Machine-learning estimates, not calculations

Sc migration by the interstitial mechanism in MoS2 [P63/mmc] (bulk 2H, charge +3) was studied in ML-HSE06, where its migration barrier equals 1.28 eV.
Al at the C position paired with Cl at the C position in 4H-carborundum was studied in estimated HSE06, where its binding energy (> 0 is attractive) for Al_C^- + Cl_C^+ ⇌ (Al_C-Cl_C)^0 equals 0.85 eV.
Li at the W position paired with interstitial Cl in 2H-tungsten(IV) selenide was studied in estimated HSE06, where its binding energy (> 0 is attractive) for neutral defects equals 2.51 eV.
W at the Ga position paired with interstitial K in wurtzite gallium mononitride was studied in surrogate HSE06, where its binding energy (> 0 is attractive) for E_F at the CBM equals 0.51 eV.
Within ML-estimated r2SCAN, the Mo–vacancy pair moving on the In sublattice in bixbyite indium sesquioxide [Ia-3] (q=0) is found to have a migration barrier of 3.16 eV.
The C–vacancy pair moving on the N sublattice in β-trisilicon tetranitride [P6_3/m] (q=-2) was studied in estimated HSE06, where its migration barrier equals 4.59 eV.
Na at the Si position paired with Sn at the Si position in α-quartz silicon(IV) oxide [P3_221] was studied in ML-estimated HSE06, where its binding energy (> 0 is attractive) for neutral defects equals 0.86 eV.
Within ML-predicted HSE06, B on the N site paired with P at the B position in hexagonal boron nitride is found to have a binding energy (> 0 is attractive) for B_N^0 + P_B^+ ⇌ (B_N-P_B)^+ of 3.87 eV.
La at the Be position paired with interstitial F in wurtzite beryllium monoxide [P6_3mc] was studied in surrogate HSE06 (remark: shallow levels aren't counted), where its (2+/+) thermodynamic transition level above the valence band edge equals 0.66 eV.
Within surrogate HSE06, In at the Zr position paired with P at the O position in ordered Hf0.5Zr0.5O2 [Pc] (long-range-ordered alloy) is found to have a binding energy (> 0 is attractive) for In_Zr^- + P_O^+ ⇌ (In_Zr-P_O)^0 of 0.61 eV.
Within estimated HSE06, Ag at the Hf position paired with Na at the Hf position in zircon-type hafnium(IV) silicate is found to have a binding energy (> 0 is attractive) for E_F at midgap of -2.19 eV.
The Nb–vacancy pair moving on the Y sublattice in bixbyite yttrium(III) oxide [Ia-3] (q=-1) was studied in ML-r2SCAN, where its migration barrier equals 3.34 eV.